Estimates for ideal, clean interfaces

When P6222 NbGe2(10-10) on I4/m Nb5Se4(100) is calculated with ML-predicted r2SCAN+rVV10, the work of separation W_sep is 1.3 J/m^2. When the Ta2O5 (100)/TiAl (101) interface is calculated with ML-predicted r2SCAN+rVV10 (remark: this method failed a lab check: a work of adhesion's change between two substrates), the work of separation W_sep is 1.7 J/m^2. We ran ML-predicted r2SCAN+rVV10 on SnF3 (100) on CaHCl (001) and found that its work of separation W_sep is 0.4 J/m^2. We ran ML-predicted r2SCAN+rVV10 on NbAs (001) on NiSb (10-10) and found that its work of separation W_sep is 2.7 J/m^2. We ran ML-predicted r2SCAN+rVV10 on P63/mmc Co(0001) on Fm-3m HgPo(100) and found that its work of separation W_sep is 2.1 J/m^2. We ran ML-predicted r2SCAN+rVV10 on Pt2Ge (11-21) on BiNbO4 (100) (remark: this method failed a lab check: work of separation) and found that its work of separation W_sep is 1.1 J/m^2. When Pm-3m LuMg(100) on Pm-3m LuPd(110) is calculated with ML-predicted r2SCAN+rVV10, the work of separation W_sep is 2.3 J/m^2. When ThRh3 (100) on cubic CdS (100) is calculated with ML-predicted r2SCAN+rVV10 (remark: this method failed a lab check: work of separation), the work of separation W_sep is 3.3 J/m^2. When W5Si3 (110) on HgIn (01-12) is calculated with ML-predicted r2SCAN+rVV10, the work of separation W_sep is 2.3 J/m^2. When Fm-3m RbF(100) on Fm-3m SnTe(100) is calculated with ML-predicted r2SCAN+rVV10, the work of separation W_sep is 0.3 J/m^2. When CoSi2 (110) on ZnO2H2 (001) is calculated with ML-predicted r2SCAN+rVV10 (remark: this method failed a lab check: work of separation), the work of separation W_sep is 1.3 J/m^2. We ran ML-predicted r2SCAN+rVV10 on CoAl (110) on SiSe2 (110) (remark: this method failed a lab check: work of separation) and found that its work of separation W_sep is 0.5 J/m^2. When TiSe (10-10) on Pd2Ge (10-10) is calculated with ML-predicted r2SCAN+rVV10, the work of separation W_sep is 2 J/m^2. When tetragonal HfO2 (101) on PtS2 (0001) is calculated with ML-predicted r2SCAN+rVV10, the work of separation W_sep is 0.6 J/m^2. When Bi (0001) on Zr5Te4 (110) is calculated with ML-predicted r2SCAN+rVV10, the work of separation W_sep is 0.5 J/m^2. When P63/mmc Ti2AlC(0001) on Fm-3m CaF2(111) is calculated with ML-predicted r2SCAN+rVV10 (remark: this method failed a lab check: work of separation), the work of separation W_sep is 0.9 J/m^2. We ran ML-predicted r2SCAN+rVV10 on HfSiO4 (110) on CrN (100) and found that its work of separation W_sep is 1.3 J/m^2. We ran ML-predicted r2SCAN+rVV10 on Cu2ZnSiS4 (010) on cubic ZrO2 (111) and found that its work of separation W_sep is 0.7 J/m^2. When P63/mmc Nd(0001) on P6/mmm ThNi2(0001) is calculated with ML-predicted r2SCAN+rVV10, the work of separation W_sep is 3.2 J/m^2. When SrRuO3 (100) on Pt2Si (112) is calculated with ML-predicted r2SCAN+rVV10, the work of separation W_sep is 2.7 J/m^2. We ran ML-predicted r2SCAN+rVV10 on Fe(110) on ZrC(001) (rock salt structure) (remark: this method has passed no lab check, and failed one on pairs that react) and found that its work of separation W_sep is 3.2 J/m^2. We ran ML-predicted r2SCAN+rVV10 on P21212 Pd7Se4(110) on Pmn21 Cu2MgSiSe4(110) (remark: this method failed a lab check: work of separation) and found that its work of separation W_sep is 1 J/m^2. When Nb4N5 (100) on TlBiS2 (0001) is calculated with ML-predicted r2SCAN+rVV10 (remark: this method failed a lab check: work of separation), the work of separation W_sep is 1.1 J/m^2. We ran ML-predicted r2SCAN+rVV10 on Fm-3m ThGe(100) on F-43m AlSb(100) (remark: this method failed a lab check: work of separation) and found that its work of separation W_sep is 1.5 J/m^2. When TaNi3 (100) on Ag2BaS2 (0001) is calculated with ML-predicted r2SCAN+rVV10 (remark: this method failed a lab check: work of separation), the work of separation W_sep is 1.6 J/m^2. We ran ML-predicted r2SCAN+rVV10 on HoHg (110) on TaB2 (10-11) and found that its work of separation W_sep is 2.5 J/m^2. When PdGa (111) on ThO2 (111) is calculated with ML-predicted r2SCAN+rVV10 (remark: this method failed a lab check: work of separation), the work of separation W_sep is 1.1 J/m^2. We ran ML-predicted r2SCAN+rVV10 on HfGe2 (021) on TiGe2 (111) and found that its work of separation W_sep is 1.6 J/m^2. We ran ML-predicted r2SCAN+rVV10 on Pm-3m PrCd(111) on Fm-3m ZrC(100) and found that its work of separation W_sep is 1.8 J/m^2. When BaMoO3 (100) on NdScO3 (101) is calculated with ML-predicted r2SCAN+rVV10 (remark: this method failed a lab check: work of separation), the work of separation W_sep is 2.5 J/m^2. We ran ML-predicted r2SCAN+rVV10 on TmAu (110) on MgWO4 (110) (remark: this method failed a lab check: work of separation) and found that its work of separation W_sep is 1.9 J/m^2. We ran ML-predicted r2SCAN+rVV10 on MoP (0001) on TiRu (110) and found that its work of separation W_sep is 5 J/m^2.